crystal; space group; system; functional; remark; result
CsLuS2; C2/c, monoclinic; -; ML-r2SCAN; -; predicted band gap 2.79 eV
CsRb4KAs2; P-6m2, hexagonal; -; ML-r2SCAN+rVV10; -; mean electron effective mass 0.175 m_e
Y4NiAu3Pb4; P-43m, cubic; -; ML-PBEsol; -; shear modulus 36.9 GPa
glassy germanium-silicon-selenium (20 at.% Ge, 15 at.% Si and 65 at.% Se); -; -; an ML model of a learned potential; -; density 3.60 g/cm³
SiGe2Se15; P4/nbm, tetragonal; -; ML-G0W0 with spin-orbit coupling; -; predicted band gap 2.07 eV
Eu; Im-3m, cubic; -; ML-r2SCAN, quasi-harmonic to first order; -; mean linear thermal expansion at 300 K by r2SCAN 20.0 10⁻⁶/K
TaV5Ru6; Cmmm; -; ML-r2SCAN; -; predicted band gap 0.00 eV
K3GaSn4; Pmmn, orthorhombic; -; ML-r2SCAN; -; formation energy -0.31 eV/atom
Ca2Ge2AsP3; C2, monoclinic; -; ML-HSE06; -; electronic permittivity 8.7
NpBi3; Pm-3m, cubic; (221) slab; ML-RPBE; -; adsorption energy of C by RPBE 3.78 eV
W5O11(AsO4)2; P21; -; ML-r2SCAN+U; -; predicted band gap 0.14 eV
zincblende ZnPo; -; polonium vacancy diffusion, ion charge: -2, path: the easiest; ML-r2SCAN on a learned potential's paths; -; migration barrier 1.41 eV
amorphous Ge44Zn35N14Hf7 oxide; -; -; ML-r2SCAN+rVV10; a learned potential made the glass; formation energy -1.88 eV/atom
SiO2/HfO2 (amorphous, oxide dipole layer with Na/Ge = 75/25); -; -; ML-r2SCAN; "a learned potential made the glass; this method failed a lab check; the HfO2 is largely crystalline"; threshold shift -1.225 V
BaTa on top of HfO2; -; -; ML-r2SCAN; a learned potential made the glass; unrelaxed work of separation 2.33 J/m²
Sn3Ni on top of HfO2; -; -; ML-r2SCAN; "a learned potential made the glass; this method failed a lab check"; effective work function 4.32 eV
amorphous Ga80Si20 oxynitride with 34% N; -; -; ML-r2SCAN; a learned potential made the glass; static dielectric constant 11.0
Nb5Ge3 (211) deposited on SrBi2Ta2O9 (110); -; -; ML-r2SCAN+rVV10; this method failed a lab check; work of separation 2.35 J/m²
Co3V on top of SiO2; -; -; ML-r2SCAN; a learned potential made the glass; unrelaxed work of separation 1.31 J/m²
Ti3V3Zn4Ge2; P-43n; -; ML-r2SCAN; -; bulk modulus 124 GPa
Ni9Au5; R-3m, rhombohedral; (10-11) slab; ML-r2SCAN; -; work function 4.78 eV
Cu; Fm-3m; dilute La solute; ML-r2SCAN; -; heat of solution from its element 2.32 eV
ZnSSe (81.25% Se)/AlGaAs (43.75% Al) heterostructure, coherently strained to (001)-oriented AlAs; -; -; ML-HSE06+SOC; this method failed a lab check; hole barrier from the first layer into the second -0.77 eV
Si(CN2)2; Pn-3m, cubic; (100) slab, from the bulk band edges; ML-r2SCAN; -; ionization energy 7.92 eV
CsScGeO4; Pnma; neutral O vacancy, O-rich; ML-r2SCAN; -; formation energy 3.71 eV
1L-PdS2 in contact with Sn (101); -; -; ML-r2SCAN+rVV10; -; unrelaxed work of separation 0.43 J/m²
In0.3125Al0.625Ga0.0625As0.625P0.375/Ge heterostructure, coherently strained to (001)-oriented GaAs; -; -; ML-HSE06+SOC; this method failed a lab check; hole barrier from the first layer into the second -1.02 eV
Rb2HfSe3; P21/m, monoclinic; (100) slab, from the bulk band edges; ML-r2SCAN+rVV10; -; ionization energy 2.66 eV
CaDy2O4; Fd-3m, cubic; -; ML-r2SCAN+rVV10; -; formation energy -3.70 eV/atom
glassy silicon-arsenic-selenium (9 at.% Si, 32 at.% As and 59 at.% Se); -; -; ML-r2SCAN+D3; a learned potential made the glass; formation energy -0.12 eV/atom
Al2Ge2Te; P4/mmm, tetragonal; (001) slab; ML-r2SCAN+rVV10; -; surface energy 0.35 J/m2
Y2PdRh4As3; P-4m2, tetragonal; -; ML-r2SCAN; -; formation energy -0.90 eV/atom